According to ML-r2SCAN+U and HSE06, Bi₃Ge₂O₁₅Ti₄ [Cc, #9] has an elastic constant (C33) of 154 GPa. According to ML-r²SCAN, CFe₂SnTi [C2/m, #12] has an elastic constant (C33) of 251 GPa. At the ML-r2SCAN+rVV10 and r2SCAN level, AuBrCl₆ [P2₁, #4] shows an elastic constant (C33) of 15 GPa. At the ML-r²SCAN level, Mg₂NiRu₆ [Immm, #71] shows an elastic constant (C33) of 305 GPa. According to ML-r2SCAN+rVV10, Ac₅InSe₄ [I4/m, #87] has an elastic constant (C33) of 148 GPa. At the ML-r2SCAN+U level, CoF₆MgZn [P3̄1c, #163] shows an elastic constant (C33) of 130 GPa. At the ML-r2SCAN+rVV10 level, Al₄As₈Sc₉Se₂Te₄ [R3, #146] shows an elastic constant (C33) of 111 GPa. At the ML-r²SCAN level, LaMg5Ni [Cmcm] shows an elastic constant (C33) of 77 GPa. According to ML-r2SCAN+rVV10, Li₅As₄P₆H₂₅C₅O₃₀ [R3̄m, #166] has an elastic constant (C33) of 52 GPa. According to ML-r2SCAN+rVV10 and r2SCAN, AlCuLa₂S₅ [Cmc2₁, #36] has an elastic constant (C33) of 115 GPa. At the ML-r²SCAN level, Ga₃In₂Mg₂ [C2/m, #12] shows an elastic constant (C33) of 69 GPa. According to ML-r²SCAN, CoSn₂Y₂ [C2/m, #12] has an elastic constant (C33) of 144 GPa. At the ML-r²SCAN level, Ca₂InPt₂ [C2/c, #15] shows an elastic constant (C33) of 124 GPa. According to ML-r²SCAN, BaO₈Sr₂V₂ [R3̄, #148] has an elastic constant (C33) of 142 GPa. According to ML-r²SCAN, TiCu2Ga3 [P4/mmm] has an elastic constant (C33) of 178 GPa. At the ML-r2SCAN+rVV10 and r2SCAN level, CuInOTe [Cc, #9] shows an elastic constant (C33) of 84 GPa.